These calculated values have been blurred a little, so none is exact

{"compound": "bixbyite In2O3", "space_group": "Ia-3", "system": "Zn-on-In substitution as a nearest neighbour of one Ga atom in place of a host In atom", "method": "approximate HSE06", "transition level above valence band (0/-1) [eV]": 1.01}
{"compound": "alpha-CaF2", "system": "nearest-neighbor pair of an extra, interstitial H atom and a V_Ca vacancy", "method": "approximate HSE06", "remark": "the host may rearrange around v_Ca–H_i(+1)", "charge transition level (+1/0) below the conduction band minimum [eV]": 8.07}
{"compound": "c-Si", "system": "Bi_Si-Te_Si pair", "method": "approximate HSE06", "complex binding energy, Bi_Si(0) + Te_Si(0) → Bi_Si–Te_Si(0) [eV]": 0.33}
{"compound": "wurtzite GaN", "space_group": "P63mc", "system": "substitutional O on the N sublattice beside As at a N site", "method": "approximate HSE06", "neutral-state association energy [eV]": 0.31}
{"compound": "alpha-Al2O3", "space_group": "R-3c", "system": "O vacancy and the C-on-Al substitution side by side", "method": "approximate HSE06", "remark": "a lower state of C_Al–v_O(+4) may be missing; C_Al–v_O(+4) may not be converged; C_Al–v_O(+3) may not be converged; C_Al–v_O can rearrange into a lower defect", "ε(+4/+3) referenced to the valence band edge [eV]": 0.09}
{"compound": "wurtzite AlN", "system": "Ge on the Al site next to a Zr_Al substitution", "method": "approximate HSE06", "thermodynamic +2/0 level above the valence band [eV]": 3.41}
{"compound": "zinc-blende BAs", "system": "As on B's site next to interstitial H", "method": "approximate HSE06", "fixed-charge binding energy for As_B(+1) + H_i(0) → As_B–H_i(+1) [eV]": 1.34}
{"compound": "LiTaO3", "system": "In interstitial, q = +3, rhombohedral", "method": "approximate r2SCAN", "energy barrier for diffusion (excluding formation) (within the (0 0 1) plane) [eV]": 3.32}
{"compound": "molybdenite (MoS2)", "space_group": "P63/mmc", "system": "C-on-S substitution next to a single W atom replacing Mo", "method": "approximate HSE06", "neutral binding energy [eV]": 0.06}
{"compound": "monoclinic HfO2", "system": "substitutional S on the O sublattice paired with interstitial F", "method": "approximate HSE06", "remark": "S_O–F_i(+3) can rearrange into a lower defect; S_O–F_i can rearrange into a lower defect; the host may rearrange around S_O–F_i(+3)", "+3/+2 level relative to the VBM [eV]": 1.88}
{"compound": "crystalline InGaZnO4, with Ga and Zn ordered in rows", "system": "V_Zn vacancy beside Li replacing a Zn atom", "method": "approximate HSE06", "binding energy at E_F = the conduction band's bottom [eV]": -0.85}
{"compound": "zinc-blende GaAs", "space_group": "F-43m", "system": "first-neighbour pair formed by Se occupying one As site and Sn at a site normally held by Ga", "method": "approximate HSE06", "pair binding energy at total charge 0 [eV]": 0.27}
{"compound": "cubic Y2O3", "system": "Hf_Y substitution paired with an O_i interstitial", "method": "approximate HSE06", "position of the +2/+1 level above the VBM [eV]": 0.62}
{"compound": "monoclinic ZrO2", "space_group": "P21/c", "system": "Ta substituting for Zr and one Cl atom in place of a host O atom on neighbouring sites", "method": "approximate HSE06", "binding energy (positive if they attract) (Cl_O(+1) + Ta_Zr(0) → Cl_O–Ta_Zr(+1)) [eV]": 0.38}
{"compound": "4H-SiC", "system": "first-neighbour pair formed by an empty Si lattice site and the Al_Si substitutional defect", "method": "approximate HSE06", "remark": "Al_Si–v_Si(-4) may not be converged; Al_Si–v_Si can rearrange into a lower defect; v_Si can rearrange into a lower defect", "association energy for Al_Si(-1) + v_Si(-3) → Al_Si–v_Si(-4) [eV]": -1.12}
{"compound": "zinc-blende ZnTe", "system": "-2 state of mobile interstitial O", "method": "approximate r2SCAN", "migration enthalpy (in all three dimensions) [eV]": 2.38}
{"compound": "sphalerite-type CdTe", "system": "Na_Cd substitutional defect adjacent to the In_Cd substitutional defect", "method": "approximate HSE06", "binding energy (positive if they attract) (between neutral defects) [eV]": 1.55}
{"compound": "α-quartz SiO2", "system": "Ga_Si substitution paired with Hf substituting for Si", "method": "approximate HSE06", "remark": "Ga_Si–Hf_Si(0) has rearranged away from the named sites; Ga_Si–Hf_Si(-1) is lower with its parts further apart", "distance of the 0/-1 level below the conduction band [eV]": 5.86}
{"compound": "litharge-type SnO", "system": "complex of indium replacing a tin atom and nitrogen in place of one oxygen atom", "method": "approximate HSE06", "thermodynamic charge transition level (-1/-2) from the valence band [eV]": -0.01}
{"compound": "Cu2O", "space_group": "Pn-3m", "system": "nearest-neighbour pair of a vacancy on the O sublattice and one N atom in place of a host O atom", "method": "approximate HSE06", "pair binding energy for a Fermi level at mid-gap [eV]": 0.25}
{"compound": "BN", "space_group": "F-43m", "system": "Si occupying one B site and Si occupying one B site on neighbouring sites", "method": "approximate HSE06", "E_B (neutral) [eV]": 2.54}
{"compound": "rhombohedral perovskite LaAlO3", "system": "nearest-neighbour configuration of an empty Al lattice site and substitutional Hf on the Al site", "method": "approximate HSE06", "remark": "the host may rearrange around Hf_Al–v_Al(+2); the host may rearrange around v_Al(+1)", "binding energy (positive if they attract) (Hf_Al(+1) + v_Al(+1) → Hf_Al–v_Al(+2)) [eV]": 0.02}
{"compound": "tetragonal rutile SnO2", "system": "one Ga atom in place of a host Sn atom and N occupying one O site on neighbouring sites", "method": "approximate HSE06", "remark": "Ga_Sn–N_O(+3) has rearranged away from the named sites", "+3/-1 ionization level above the VBM [eV]": 1.82}
{"compound": "β-Ga2O3", "system": "zirconium substituting for gallium paired with an oxygen interstitial", "method": "approximate HSE06", "defect-pair binding energy for Zr_Ga(+1) + O_i(0) → Zr_Ga–O_i(+1) [eV]": 0.21}
{"compound": "diamond", "system": "S on C's site next to Si on C's site", "method": "approximate HSE06", "(+2/+1) level measured from the valence band maximum [eV]": 2.51}
{"compound": "hexagonal La2O3", "system": "one Ge atom in place of a host La atom directly beside a vacant La site", "method": "approximate HSE06", "remark": "the host may rearrange around Ge_La–v_La(0); Ge_La–v_La can rearrange into a lower defect", "ε(0/-2) referenced to the valence band edge [eV]": 1.77}
{"compound": "zinc-blende SiGe", "space_group": "F-43m", "system": "vacant Ge site beside a Sn atom occupying a Ge site, an ordered alloy", "method": "approximate HSE06", "remark": "Sn_Ge–v_Ge(-2) can rearrange into a lower defect; Sn_Ge(0) can rearrange into a lower defect; v_Ge(-2) can rearrange into a lower defect", "binding energy (positive if they attract) (Sn_Ge(0) + v_Ge(-2) → Sn_Ge–v_Ge(-2)) [eV]": 0.38}
{"compound": "Hf0.5Zr0.5O2 in hafnia's polar orthorhombic form, with Hf and Zr in alternate (001) planes", "system": "H atom at an interstitial site beside a missing Zr atom", "method": "approximate HSE06", "remark": "the host may rearrange around v_Zr–H_i(0)", "ε(0/-1) measured down from the conduction band edge [eV]": 4.41}
{"compound": "CuAu-type InGaAs2", "system": "S_As substitution next to Sn at an In site, an ordered alloy", "method": "approximate HSE06", "binding energy of the neutral pair [eV]": -0.71}
{"compound": "beta-Si3N4", "space_group": "P63/m", "system": "single Mg atom replacing Si next to substitutional P on the Si site", "method": "approximate HSE06", "transition level above valence band (0/-1) [eV]": 1.1}
{"compound": "2H-WS2", "system": "V_S defect next to an interstitial H atom", "method": "approximate HSE06", "binding energy (positive if they attract) (Fermi level at mid-gap) [eV]": 1.94}
{"compound": "2H-WSe2", "system": "nearest-neighbour configuration of a single Se vacancy and a vacant Se site", "method": "approximate HSE06", "binding energy (positive if they attract) (v_Se(0) + v_Se(0) → v_Se–v_Se(0)) [eV]": 0.42}